Within ML-r2SCAN+rVV10, CoAl(110) on Pt2Si(101) (ThH2 structure) (remark: this method failed a lab check) is found to have a work of separation of 3.1 J/m².